formula; space group; method; me* [mₑ]
Eu₂H₂IBr; P4mm, no. 99; ML-r2SCAN+rVV10; 0.59
Th2HfO6; P2/c; ML-r2SCAN meta-GGA; 2.39
Pd2Te3O7; P-1; ML-r2SCAN+U; 1.58
PbHf15O32; P1; ML-r2SCAN meta-GGA; 2.52
TmLuP₃H₃O₉; Amm2, no. 38; ML-r2SCAN meta-GGA; 1.35
Ba2Cu3Sb10F60; P21; ML-r2SCAN+rVV10; 27.3
Rb₃BiSr₂O₆; C2/m, no. 12; ML-r2SCAN meta-GGA; 0.52
Ca₅Pa₂In₂Si₄O₂₁; P2₁/m, no. 11; ML-r2SCAN meta-GGA; 35
K3V2Ti4O14; C2/c; ML-r2SCAN+U; 6.8
Sr₃La₂Sb₅I₅O₁₀; Cmcm, no. 63; ML-r2SCAN meta-GGA; 0.68
K12Pa8Cu10O31; P-1; ML-r2SCAN+U; 14.0
YbCrF₆; R3̄, no. 148; ML-r2SCAN+U; 31